Surrogate-model predictions

At the surrogate HSE06 level, a vacancy of Se next to interstitial Co in zinc-blende ZnSe shows an energy lowering upon pairing, v_Se(0) + Co_i(+1) → v_Se–Co_i(+1) of 0.78 eV.